At the ML-r²SCAN+rVV10 with HSE06 band edges level, P42/mnm TaO2(100) on P2/c ZnWO4(010) (remark: this method failed a lab check) shows a Schottky barrier height for electrons of 0.2 eV.

At the ML-r²SCAN level, Au2Ca5Cu2IrRu [Cmcm, No. 63] shows a G of 28 GPa.